Estimates for ideal, clean interfaces

| Crystal | Theory | Remark | Work of separation [J m-2] |
|---|---|---|---|
| P21/c Co2Al9(001) on C2/m CuAl(001) | estimated r²SCAN+rVV10 | - | 3.1 |
| Fe(110) on WC-ended W2C(110) (ζ-Fe2N structure) | estimated r²SCAN+rVV10 | this method has passed no lab check, and failed one on pairs that react | 4.4 |
| Pm-3n Mo3Ge(100) on Fm-3m AgCl(100) | estimated r²SCAN+rVV10 | this method failed a lab check: work of separation | 2 |
| I41/amd Sn(100) on Pm-3m HoHg(110) | estimated r²SCAN+rVV10 | - | 1.8 |
| orthorhombic KCuO2(010) with a L12 ScRh3(100) overlayer | estimated r²SCAN+rVV10 | this method failed a lab check: work of separation | 0.4 |
| rock-salt InTe(111) with a rhombohedral Pd20Te7(11-20) overlayer | estimated r²SCAN+rVV10 | - | 1.7 |
| orthorhombic Nb2C(100) with a tetragonal TiAl3(101) overlayer | estimated r²SCAN+rVV10 | - | 4.2 |
| cubic BaF2(110) with a pyrochlore Bi2Ir2O7(110) overlayer | estimated r²SCAN+rVV10 | this method failed a lab check: work of separation | 0.8 |
| WC-type ZrTe(11-20) with a cubic TiW(100) [bcc (100)] overlayer | estimated r²SCAN+rVV10 | - | 2.4 |
| NiAs-type RhTe(10-11) with a cubic LaH2(111) overlayer | estimated r²SCAN+rVV10 | - | 2.1 |
| orthorhombic SiS2(010) with an orthorhombic CaAg(001) overlayer | estimated r²SCAN+rVV10 | this method failed a lab check: work of separation | 0.4 |
| orthorhombic CaTiO3(001) with a cubic SrTiO3(100) overlayer | estimated r²SCAN+rVV10 | - | 1.2 |
| bcc Mo(100) with an orthorhombic NiSi(011) overlayer | estimated r²SCAN+rVV10 | - | 4.5 |
| monoclinic Ba2ZnO3(001) with an orthorhombic PtGe2(010) overlayer | estimated r²SCAN+rVV10 | this method failed a lab check: work of separation | 1.1 |
| cubic Na2Se(111) with a cubic CaS(100) overlayer | estimated r²SCAN+rVV10 | - | 0.5 |
| orthorhombic NdGaO3(110) with a β-Ta2N(11-2-1) overlayer | estimated r²SCAN+rVV10 | this method failed a lab check: work of separation | 2.4 |
| R-3m KHoS2(10-11) on P63mc PbI2(0001) [4H polytype] | estimated r²SCAN+rVV10 | - | 0.2 |
| L12 ThRh3(110) with a body-centered tetragonal In(110) overlayer | estimated r²SCAN+rVV10 | - | 3.6 |
| R-3m Bi2Te2S(0001) on Pnma GeS(001) | estimated r²SCAN+rVV10 | - | 0.2 |
| hexagonal Pd2Si(0001) with a trigonal Co2AlSi2(0001) overlayer | estimated r²SCAN+rVV10 | - | 3 |
| hexagonal NiSb(10-11) with a tetragonal Y2BiO2(001) overlayer | estimated r²SCAN+rVV10 | - | 2.7 |
| cubic RhSi(110) with a L12 NbRh3(100) overlayer | estimated r²SCAN+rVV10 | - | 4.1 |
| orthorhombic SrCO3(001) with an orthorhombic CoB(110) overlayer | estimated r²SCAN+rVV10 | this method failed a lab check: work of separation | 1.2 |
| I4/mcm BaTe2(100) on Fdd2 Sr3P4(010) | estimated r²SCAN+rVV10 | - | 0.7 |
| cubic ScSb(100) with an orthorhombic Zr3AlN(001) overlayer | estimated r²SCAN+rVV10 | - | 2.1 |
| rhombohedral MoB2(10-11) with a Mn5Si3-type Y5Si3(10-10) overlayer | estimated r²SCAN+rVV10 | - | 4 |
| fcc Ni(100) with a CaCu5-type YCo5(10-10) overlayer | estimated r²SCAN+rVV10 | - | 3.8 |
| zinc-blende AlSb(110) with a cubic TmMg(110) overlayer | estimated r²SCAN+rVV10 | this method failed a lab check: work of separation | 1.8 |
| hexagonal NbN(10-11) with a L12 CuAu3(111) overlayer | estimated r²SCAN+rVV10 | - | 3.3 |
| Li(110)/Ta-ended tungsten carbide-structured TaN(0001) stack | estimated r²SCAN+rVV10 | this method has passed no lab check, and failed one on pairs that react | 2.7 |
| cubic PdCu3(110) with a cubic YP(100) overlayer | estimated r²SCAN+rVV10 | - | 2.1 |
| tetragonal BaZrN2(001) with a hcp Er(0001) overlayer | estimated r²SCAN+rVV10 | this method failed a lab check: work of separation | 1.4 |